Estimated by a model fitted to DFT

estimated r2SCAN+rVV10 run on P4/nmm Ba2OTe(001) on R-3m Sb2Te2Se(0001) finished: work of separation = 0.34 J/m²
estimated r2SCAN+rVV10 run on Cmcm LaRh(010) on P4/nmm Ba2OTe(001) (remark: this method failed a lab check: work of separation) finished: work of separation = 0.45 J/m²
estimated r2SCAN+rVV10 run on Pm-3m ScPt3 (100) on top of Pnma CaTiO3 (010) (remark: this method failed a lab check: work of separation) finished: work of separation = 2.69 J/m²
estimated r2SCAN+rVV10 run on Pm-3m VTc (100) on top of Cmcm ZrSi (111) finished: work of separation = 4.27 J/m²
estimated r2SCAN+rVV10 run on P-3m1 BaMg2Sb2(10-11) on Imm2 SrSi6N8(100) finished: work of separation = 0.98 J/m²
estimated r2SCAN+rVV10 run on P6_3/mmc Tm (10-11) on top of R-3m KNdS2 (0001) (remark: this method failed a lab check: work of separation) finished: work of separation = 0.4 J/m²
estimated r2SCAN+rVV10 run on Fd-3m Ge (100) on top of Pca2_1 CoAsS (010) finished: work of separation = 1.69 J/m²
estimated r2SCAN+rVV10 run on I4/mcm Cr5B3 (101) on top of Pnma ZrGe (110) finished: work of separation = 3.74 J/m²